Calculated results with some random noise added

Within approximate HSE06, Al on Si's site next to B on Si's site in 3C-SiC is found to have a (-1/-2) level measured from the valence band maximum of 0.87 eV.
A vacancy on the Zn sublattice adjacent to a single W atom replacing In in InGaZnO4 [P2/m] (an ordered alloy) was studied in approximate HSE06, where its transition level for +2/+1 relative to the VBM equals 1 eV.
Within approximate HSE06, a complex of S on the Ge site and a vacancy on the Ge site in germanium is found to have a complex binding energy for total charge -1 of 1.69 eV.
Within approximate r2SCAN, the +2 state of the C interstitial in BN [F-43m] (zinc-blende) is found to have a long-range migration barrier (in all three dimensions) of 1.34 eV.